Estimated by a model fitted to DFT

Crystal & Space group & Case & Functional & Remark & Result \\
\hline
monoclinic HfO2 & P21/c & F_O-Li_i complex & surrogate HSE06 & - & binding energy (positive if they attract) (F_O(+1) + Li_i(+1) → F_O–Li_i(+2)) -0.19 eV \\
monoclinic Ga2O3 & - & As on Ga's site next to La on Ga's site & estimated HSE06 & shallow levels aren't counted & +2/0 level, VBM-referenced 2.9 eV \\